A fitted model's guesses.

Calculations on the RuIr2 (023) surface (space group #63) with ML-r2SCAN yield an adsorption energy of N by r2SCAN of -0.73 eV.
Calculations on the Sc5Sb4S2 (131) surface (space group #12) with ML-r2SCAN yield an adsorption energy of H by r2SCAN of 0.10 eV.
Calculations on the HfPd6Sn (100) surface (space group #225) with ML-r2SCAN yield an adsorption energy of F by r2SCAN of -1.61 eV.
With ML-RPBE, we obtain for the BiNbO4 (111) surface (space group #13) an adsorption energy of H by RPBE of 0.29 eV.
With ML-BEEF-vdW, on RPBE's structures, we obtain for the (10-17) surface of Y5N (space group R-3m) an adsorption energy of CO by BEEF-vdW of -3.02 eV.
With ML-RPBE, we obtain for the Sc3TiN4 (201) surface (space group #65) an adsorption energy of N by RPBE of 1.36 eV.
Calculations on the TiCuC2 (110) surface (space group #129) with an ML model of the study of adsorption in HSE06 (starting from r2SCAN's structures) yield an adsorption energy of H by HSE06 of -0.88 eV.
Calculations on the Hf5Mg3 (001) surface (space group #123) with ML-RPBE yield an adsorption energy of H by RPBE of -0.43 eV.
With ML-r2SCAN, we obtain for the Ce (0001) surface (space group #194) an adsorption energy of NH3 by r2SCAN of -0.74 eV.
Calculations on the ZrScTi4AgH2Se9 (0001) surface (space group #149) with an ML model of the study of adsorption in HSE06+D4 (starting from r2SCAN's structures) yield an adsorption energy of N by HSE06+D4 of 1.48 eV.
With an ML model of the study of adsorption in HSE06 (starting from r2SCAN+rVV10's structures), we obtain for the (110) surface of Ti3CrPd12 (space group P4/mmm) an adsorption energy of CO by HSE06 of -1.60 eV.
With ML-BEEF-vdW, on RPBE's structures, we obtain for the Ni2BiS2 (0001) surface (space group #194) an adsorption energy of H by BEEF-vdW of 0.26 eV.